Learned estimates of DFT results (not simulated directly).

Calculations on Sc2MnCu4Si2Pd9 in No. 166 with ML-DFT-r2SCAN yield a minimum unscreened ħω_p over polarizations of 3.23 eV.
Calculations on the francium actinium vanadium nitride FrAcVN3 in No. 63 with ML-DFT-r2SCAN yield a hole effective mass along [001] of 0.98 m0.
Calculations on Zr10Ti2Ru3Rh3 intermetallic in No. 25 with ML-DFT-r2SCAN yield a lowest bulk plasmon energy of 12.8 eV.
With ML-DFT-r2SCAN, we obtain for the cobalt niobium fluoride CoNbF6 in No. 62 a predicted E_g (direct) of 0.68 eV.